Machine-learning estimates, not calculations

estimated r²SCAN+rVV10 gives tetragonal CaZnF4 (001) covered by cubic ErMg (110) (remark: this method failed a lab check: work of separation) an ideal work of separation (W_sep) of 2.36 J/m2. estimated r²SCAN+rVV10 predicts that P21/c Ca3WO6(10-1) on Pa-3 MgTe2(110) has an ideal work of separation (W_sep) of 0.91 J/m2. estimated r²SCAN+rVV10 gives tetragonal CuInS2 (110) covered by tetragonal NbGa3 (001) (remark: this method failed a lab check: work of separation) an ideal work of separation (W_sep) of 1.41 J/m2. estimated r²SCAN+rVV10 predicts that orthorhombic SrZnO2 (001) covered by cubic ErAs (100) (remark: this method failed a lab check: work of separation) has an ideal work of separation (W_sep) of 1.27 J/m2. estimated r²SCAN+rVV10 gives tetragonal NbIr (100) covered by monoclinic Ta2Te3 (20-1) an ideal work of separation (W_sep) of 1.66 J/m2. estimated r²SCAN+rVV10 predicts that SiC (100) [F-43m] covered by hexagonal AuSn (0001) (remark: this method failed a lab check: work of separation) has an ideal work of separation (W_sep) of 3.64 J/m2. estimated r²SCAN+rVV10 gives rhombohedral NdAlO3 (10-14) covered by rhombohedral TlSbTe2 (0001) an ideal work of separation (W_sep) of 0.27 J/m2. estimated r²SCAN+rVV10 gives Pnma PtSi(011) on Pm-3m AuZn(110) an ideal work of separation (W_sep) of 2.15 J/m2. estimated r²SCAN+rVV10 predicts that cubic V3Sb (111) covered by hexagonal LiPd (0001) has an ideal work of separation (W_sep) of 3.52 J/m2. estimated r²SCAN+rVV10 predicts that Fm-3m Pd(111) on Fm-3m ZrN(100) has an ideal work of separation (W_sep) of 3.5 J/m2. estimated r²SCAN+rVV10 gives tetragonal ZnSiAs2 (110) covered by tetragonal FePt (001) (remark: this method failed a lab check: work of separation) an ideal work of separation (W_sep) of 3.09 J/m2. estimated r²SCAN+rVV10 predicts that Fd-3m YNi2(110) on R-3m B(01-12) (remark: this method failed a lab check: work of separation) has an ideal work of separation (W_sep) of 4.26 J/m2. estimated r²SCAN+rVV10 predicts that rhombohedral NaTmS2 (10-14) covered by cubic Al (100) (remark: this method failed a lab check: work of separation) has an ideal work of separation (W_sep) of 0.94 J/m2. estimated r²SCAN+rVV10 gives tetragonal BaTiO3 (100) covered by tetragonal Rb2HgO2 (001) an ideal work of separation (W_sep) of 1.6 J/m2. estimated r²SCAN+rVV10 predicts that rhombohedral RbHoO2 (10-14) covered by orthorhombic Pt3Ge2 (101) (remark: this method failed a lab check: work of separation) has an ideal work of separation (W_sep) of 0.94 J/m2. estimated r²SCAN+rVV10 predicts that orthorhombic Ti9Se2 (010) covered by tetragonal Fe2B (101) has an ideal work of separation (W_sep) of 3.2 J/m2. estimated r²SCAN+rVV10 predicts that hexagonal ZnO (10-10) covered by tetragonal Pd4S (001) (remark: this method failed a lab check: work of separation) has an ideal work of separation (W_sep) of 1.85 J/m2. estimated r²SCAN+rVV10 gives Pnma Pt2Ge3(201) on P63/mmc Ho(10-10) an ideal work of separation (W_sep) of 3.38 J/m2. estimated r²SCAN+rVV10 predicts that cubic ScPt3 (100) covered by orthorhombic SrNbO3 (010) has an ideal work of separation (W_sep) of 3.16 J/m2. estimated r²SCAN+rVV10 predicts that Pm-3m YbIn(100) on Pm-3m Na3OCl(110) (remark: this method failed a lab check: work of separation) has an ideal work of separation (W_sep) of 0.94 J/m2. estimated r²SCAN+rVV10 predicts that hexagonal Zr2InN (0001) covered by orthorhombic V6Si5 (110) has an ideal work of separation (W_sep) of 4.06 J/m2. estimated r²SCAN+rVV10 predicts that P63/mmc Ti2GaN(0001) on P42/mnm MoO2(001) has an ideal work of separation (W_sep) of 3.92 J/m2. estimated r²SCAN+rVV10 predicts that P-3m1 Sc2C(0001) on I-42d CuInSe2(101) (remark: this method failed a lab check: work of separation) has an ideal work of separation (W_sep) of 2.45 J/m2. estimated r²SCAN+rVV10 predicts that tetragonal TiAlN2 (001) [rock salt (100)] covered by hexagonal Re (10-11) has an ideal work of separation (W_sep) of 3.76 J/m2. estimated r²SCAN+rVV10 gives P4/mmm CoPt(100) on P4/mbm Mo3B2(110) an ideal work of separation (W_sep) of 5.03 J/m2. estimated r²SCAN+rVV10 predicts that tetragonal CuBS2 (103) covered by cubic Li (111) (remark: this method failed a lab check: work of separation) has an ideal work of separation (W_sep) of 1.53 J/m2. estimated r²SCAN+rVV10 gives cubic Au (100) covered by cubic Li (100) an ideal work of separation (W_sep) of 2.79 J/m2. estimated r²SCAN+rVV10 predicts that orthorhombic Ti2Se (110) covered by cubic ThTe (110) has an ideal work of separation (W_sep) of 2.09 J/m2. estimated r²SCAN+rVV10 predicts that cubic SrTe (100) covered by cubic ZrC (100) (remark: this method failed a lab check: work of separation) has an ideal work of separation (W_sep) of 0.57 J/m2. estimated r²SCAN+rVV10 gives I-42d MgSiAs2(001) on I-42m Cu2CdGeTe4(001) an ideal work of separation (W_sep) of 0.8 J/m2. estimated r²SCAN+rVV10 gives tetragonal In (101) covered by cubic NbIr3 (110) an ideal work of separation (W_sep) of 3.62 J/m2. estimated r²SCAN+rVV10 gives tetragonal Fe2B (001) covered by hexagonal MnAs (10-10) an ideal work of separation (W_sep) of 2.68 J/m2.